Machine-learning estimates, not calculations

estimated HSE06 run on cadmium telluride (CdTe), Al_Cd–Cl_Te pair (remark: shallow levels aren't counted) finished: transition level above valence band (+2/0) = 1.37 eV
ML-HSE06 run on alpha-quartz germanium dioxide [P3_121], Co_i–N_i pair (remark: shallow levels aren't counted) finished: transition level above valence band (+1/0) = 3 eV